Estimates for ideal, clean interfaces

With ML-predicted r²SCAN+rVV10, we obtain for a P2_1/m ZrTe3(001)/P4_132 Ta3Al2C(110) junction a work of separation (WoS) of 1.66 J m-2.